Rough figures, taken from calculations and perturbed at random.

We report the approximate HSE06 with spin–orbit coupling hole barrier from the first layer into the second for the Zn0.25Mg0.75S/Zn0.9375Cd0.0625S0.4375Se0.5625 heterojunction, coherently strained to (001)-oriented Zn0.25Mg0.75S as about -1.33 eV.
For the migration barrier (in all three dimensions) for Cl migration by the vacancy mechanism in Y3Al5O12 (Ia-3d, garnet, on O's site, paired with a vacancy of O, charge +3), the approximate DFT-HSE06 value is 1.99 eV.
The transition level above valence band (0/-1) that approximate PBE0 assigns to an Y atom occupying a Hf lattice site next to a Zr atom occupying a Hf lattice site in o-hafnium(IV) oxide (Pca21, orthorhombic) is 0.79 eV.
Approximate HSE06 with spin–orbit coupling puts the hole barrier from the first layer into the second for the Al0.5Ga0.5N/Al0.9375Ga0.0625N heterojunction, coherently strained to (0001)-oriented AlN (remark: this method failed a lab check: barrier for holes) at 0.3 eV.
Question: For I in Au at 900 K, what is the free energy of segregation to grain boundaries in approximate DFT-r2SCAN? Answer: -0.5 eV.
We consider a La atom occupying a Zr lattice site next to a vacancy on the O sublattice in ordered Hf0.5Zr0.5O2 (Pc, monoclinic, an ordered alloy), for which the approximate DFT-HSE06 binding energy (positive if they attract) (Fermi level at mid-gap) is 1.2 eV.
In this work, the binding energy (positive if they attract) (between neutral defects) for a Ga atom occupying a Si lattice site next to a Sc atom occupying a Si lattice site in 4H-carborundum (P63mc, hexagonal) at the approximate DFT-HSE06 level is 0.88 eV.
What does approximate DFT-HSE06 give for the binding energy (positive if they attract) (between neutral defects) of a N atom occupying an O lattice site next to a N atom occupying an O lattice site in hexagonal lanthanum sesquioxide (remark: a level of N_O–N_O may be missing)? 1.15 eV.
We report the approximate DFT-HSE06 transition level below conduction band (+2/0) for a H interstitial defect next to a H interstitial defect in hexagonal germanium(IV) oxide as about 2.06 eV.
The binding energy (positive if they attract) (between neutral defects) obtained with approximate DFT-HSE06 for a Sr atom occupying a Hf lattice site next to a Sr atom occupying a Hf lattice site in monoclinic hafnium(IV) oxide (P21/c, monoclinic) (remark: the host may rearrange around Sr_Hf–Sr_Hf(0); the host may rearrange around Sr_Hf(0)) is about 0.9 eV.
Density functional theory with approximate r2SCAN (VASP, relaxed) puts the segregation energy from the bulk for the S-doped a-Ti0.50Si0.50/Si contact (wide sample 9, dopant on Si site 8 in the film, next to 5 Ti + 3 Si) at about -2.07 eV.
Based on approximate DFT-r2SCAN, the segregation energy (from the interior of In0.25Ga0.75As) for C substituting for As at the In0.25Ga0.75As/GaAs(001) heterointerface (0.78×10¹⁴ per cm²) is estimated at about 0.08 eV.
For reference, the approximate r2SCAN+rVV10 with HSE06 band edges hole barrier from the lower sheet into the upper for monolayer MoSe2 stacked on monolayer InSe (remark: this method failed a lab check: barrier for holes) is about -1.04 eV.
